Rough figures, taken from calculations and perturbed at random

We ran approximate HSE06 on Mg occupying one Hf site and Ti on the Hf sublattice on neighbouring sites in HfO2 (Pca21) (remark: the host may rearrange around Mg_Hf–Ti_Hf(+1); a lower state of Mg_Hf–Ti_Hf(+1) may be missing; the host may rearrange around Mg_Hf–Ti_Hf(0)) and found that its energy of the +1/0 transition above the valence band top is 0.89 eV.